Surrogate-model predictions

α-alumina, complex formed by interstitial F and substitutional Sr on the Al site by ML-predicted hybrid DFT (HSE06) (remark: shallow levels aren't counted) => (1-/2-) double acceptor level below the conduction band 5.64 eV